Estimated by a model fitted to DFT

Calculations on a nearest-neighbor pair of a Cu_i interstitial and a Se_O substitution in alpha-Al2O3 with surrogate HSE06 yield a binding energy in the neutral charge state of 0.76 eV. With ML-HSE06, we obtain for magnesium in place of one yttrium atom next to a phosphorus atom occupying an yttrium site in bixbyite Y2O3 a binding energy (positive if they attract) (Mg_Y(-1) + P_Y(-2) → Mg_Y–P_Y(-3)) of -0.04 eV. Calculations on the Li interstitial and the F_i defect side by side in diamond with estimated HSE06 yield a binding energy (positive if they attract) (F_i(-1) + Li_i(+1) → F_i–Li_i(0)) of 2.02 eV. Calculations on Ga on the In site paired with interstitial Co in zinc-blende InP with ML-estimated HSE06 yield a binding energy (positive if they attract) (Fermi level at the conduction band's bottom) of 0.1 eV.